# Approximate values from a learned model for possibly hypothetical materials (not simulated directly)

a-Ge0.23Te0.58S0.19 by ML-r2SCAN+rVV10 (remark: a learned potential made the glass) -> ρ 4.85 g cm⁻³
β-Al0.75Ga1.25O3/β-Al1.5Ga0.5O3 on β-Al0.75In0.25GaO3(010) by an ML model of a dielectric-dependent hybrid + spin-orbit coupling (remark: this method failed a lab check) -> CBM of β-Al1.5Ga0.5O3 relative to β-Al0.75Ga1.25O3 0.69 eV
crystalline SbW on amorphous ZrO2 by ML-DFT-r2SCAN (remark: a learned potential made the glass) -> unrelaxed work of adhesion 0.56 J m⁻²
Hg0.0625Zn0.9375Se/In0.5Al0.5P heterojunction, (001) orientation, at the in-plane lattice constant of InP by ML-HSE06 + spin-orbit coupling (remark: this method failed a lab check) -> CBM of In0.5Al0.5P relative to Hg0.0625Zn0.9375Se 0.22 eV
β-Al0.5In0.5GaO3/β-Al0.25In0.5Ga1.25O3 heterojunction, (010) orientation, at the in-plane lattice constant of β-Al1.25In0.25Ga0.5O3 by an ML model of a dielectric-dependent hybrid + spin-orbit coupling (remark: this method failed a lab check) -> VBM of β-Al0.5In0.5GaO3 relative to β-Al0.25In0.5Ga1.25O3 0.07 eV
ordered Ba0.5Ca0.5S (No. 221) by ML-DFT-r2SCAN -> effective mass of a hole (m*h) 0.70 mₑ
Mo3Pb (Pm-3n), (210) surface by ML-DFT-r2SCAN -> work function φ 4.27 eV
Ga2 Sb1 Se4 (No. 126), gallium diffusion via vacancies, ion charge: 2, path: the easiest by ML-HSE06 on a learned potential's paths -> migration energy 1.10 eV